ML-r²SCAN and r²SCAN+rVV10 gives Sc3SBr7 in P3m1 a static dielectric constant of 8.1. ML-DFT-r2SCAN gives Cu₃P in Pnma, No. 62 a resistivity at 300 K of 31.2 μΩ cm. ML-DFT-r2SCAN gives YSi2B in P6222 a mean linear thermal expansion at 300 K of 8.7 ppm/K. ML-DFT-r2SCAN predicts that Al₂Gd₉Ho₂O₂₄Sc₃ in Cmc2₁, No. 36 has a hole mass of 5.1 m_e. ML-DFT-r2SCAN predicts that the BiCa₂LuO₆(112̄3) surface in R3̄, No. 148 has a surface energy of 1.23 J/m2. ML-DFT-r2SCAN gives Ag in dilute solid solution in Ir in Fm3̄m, No. 225 a heat of solution from its element of 1.61 eV. an ML model of the study of adsorption in HSE06 (starting from r²SCAN's structures) gives the (001) surface of Li2YS3 in P-1 an adsorption energy of F by HSE06 of 0.89 eV. ML-r²SCAN+rVV10 gives C₂₂H₂₄Eu₂O₁₆ in P1̄, No. 2 a hole mass of 12.3 m_e. ML-DFT-r2SCAN predicts that Cd₂K₂O₆Po in C2/m, No. 12 has a hole mass of 5.1 m_e. ML-DFT-r2SCAN predicts that AlO₉Ta₃ in C2/c, No. 15 has an electronic permittivity of 3.12. ML-r²SCAN+rVV10 with HSE06 band edges predicts that TiC(100)/polar orthorhombic ZrO₂(100) (remark: this method failed a lab check) has an electron barrier of 2.19 eV. ML-r²SCAN with hybrid band edges predicts that a-Mg₂Sc₂O₅ on a GaN substrate (remark: a learned potential made the glass; this method failed a lab check) has an electron barrier of 1.47 eV.